Estimated by a model fitted to DFT

Compound	Symmetry	Case	Method	Result
β-Ga2O3	C2/m	nearest-neighbor pair of Mo substituting for Ga and Mn in place of one Ga atom	estimated HSE06	stabilization energy of the pair in Mn_Ga(0) + Mo_Ga(+1) → Mn_Ga–Mo_Ga(+1) 0.28 eV
polar orthorhombic HfO2	-	Se_O-Na_i pair	ML-HSE06	binding energy for E_F pinned at the conduction band's bottom 0.58 eV
hexagonal GaN	-	complex of interstitial Li and the O-on-N substitution at nearest-neighbour separation	ML-predicted HSE06	fixed-charge binding energy (q = +2) -0.55 eV
wurtzite AlN	P63mc	Ga_Al-C_i pair	estimated HSE06	binding energy with the Fermi level at the valence band's top 0.03 eV
InGaZnO4	P2/m	first-neighbour pair formed by the Be_In substitutional defect and N substituting for O, an ordered alloy	ML-estimated HSE06	stabilization energy of the pair in Be_In(-1) + N_O(0) → Be_In–N_O(-1) 0.07 eV
4H-silicon carbide	-	vanadium substitutional on silicon next to interstitial cobalt	surrogate HSE06	binding energy (energy cost of separating the pair) for EF at midgap 0.9 eV
Hf0.5Zr0.5O2 in hafnia's polar orthorhombic form, with Hf and Zr in alternate (001) planes	-	one Ta atom in place of a host Hf atom and Br occupying one O site on neighbouring sites	ML-HSE06	stabilization energy of the pair in Br_O(-1) + Ta_Hf(0) → Br_O–Ta_Hf(-1) 0.91 eV
monoclinic ZrO2	-	nearest-neighbour configuration of one Cu atom in an interstitial position and substitutional S on the O site	ML-HSE06	binding energy associated with S_O(+2) + Cu_i(+2) → S_O–Cu_i(+4) -0.39 eV